Estimated by a model fitted to DFT

With ML-predicted r²SCAN+rVV10, we obtain for the aluminum phosphide (110)/BaCu2O2 (001) interface a work of separation per unit area of 1.6 J/m^2.
Calculations on P63/m Nb3Se4(11-20) on I4/mmm In(101) with ML-predicted r²SCAN+rVV10 yield a work of separation per unit area of 0.8 J/m^2.
With ML-predicted r²SCAN+rVV10, we obtain for lead (111) bonded to Ta-terminated tantalum nitride (10−12) (tungsten carbide type) (remark: this method has passed no lab check, and failed one on pairs that react) an interface separation energy of 2.5 J/m^2.
With ML-predicted r²SCAN+rVV10, we obtain for the NbIr3 (110)/Y4C5 (010) interface a work of separation per unit area of 4.2 J/m^2.